These calculated values have been blurred a little, so none is exact

[approximate HSE06 hybrid DFT] polar orthorhombic HfO2 [Pca2_1], (N_O–C_O) defect complex: binding energy of the complex for (C_O–N_O)^{1-} from C_O^{0} + N_O^{1-} (energy released on pairing) = 0.88 eV
[approximate HSE06 hybrid DFT] InGaZnO4 [P2/m], Al on Zn's site next to interstitial F, an ordered alloy (remark: F_i can rearrange into a lower defect): binding energy of the complex for neutral defects (energy released on pairing) = 2.79 eV
[approximate HSE06 hybrid DFT] monoclinic ZrO2 [P21/c], Si on Zr's site next to a vacancy of O: binding energy of the complex for Fermi level at the host's own trapped hole's level (energy released on pairing) = 0.45 eV
[approximate HSE06 hybrid DFT] beta-Si3N4 [P6_3/m], (Va_Si–C_Si) defect complex (remark: C_Si–v_Si can rearrange into a lower defect; v_Si can rearrange into a lower defect): binding energy of the complex for neutral defects (energy released on pairing) = 2.4 eV
[approximate HSE06 hybrid DFT] sinoite (Si2N2O), (Va_N–O_N) defect complex (remark: v_N(+3) can rearrange into a lower defect; v_N can rearrange into a lower defect): binding energy of the complex for Fermi level at the valence band maximum (energy released on pairing) = -1.25 eV
[approximate HSE06 hybrid DFT] sapphire (Al2O3), (Zr_Al–Mg_Al) defect complex: binding energy of the complex for (Mg_Al–Zr_Al)^{2-} from Mg_Al^{1-} + Zr_Al^{1-} (energy released on pairing) = -0.09 eV
[approximate HSE06 hybrid DFT] wurtzite ZnO, (In_Zn–In_Zn) defect complex: binding energy of the complex for neutral defects (energy released on pairing) = -0.68 eV
[approximate HSE06 hybrid DFT] zinc-blende GaAs [F-43m], (Si_As–Be_Ga) defect complex: binding energy of the complex for (Be_Ga–Si_As)^{1-} from Be_Ga^{1-} + Si_As^{1-} + h⁺ (energy released on pairing) = -0.25 eV
[approximate HSE06 hybrid DFT] alpha-GaN, (Va_N–C_Ga) defect complex (remark: C_Ga–v_N can rearrange into a lower defect): binding energy of the complex for (C_Ga–Va_N)^{1+} from C_Ga^{1+} + Va_N^{0} (energy released on pairing) = 2.09 eV
[approximate HSE06 hybrid DFT] HfZrO4 [Pc], (Y_Zr–W_Hf) defect complex, an ordered alloy: binding energy of the complex for (W_Hf–Y_Zr)^{1+} from W_Hf^{2+} + Y_Zr^{1-} (energy released on pairing) = 0.36 eV
[approximate HSE06 hybrid DFT] zinc-blende ZnSe [F-43m], (Cl_Se–Al_Zn) defect complex (remark: the host may rearrange around Al_Zn–Cl_Se(0)): binding energy of the complex for neutral defects (energy released on pairing) = 0.41 eV
[approximate HSE06 hybrid DFT] zircon-type ZrSiO4, (P_Si–F_O) defect complex: binding energy of the complex for neutral defects (energy released on pairing) = 2.82 eV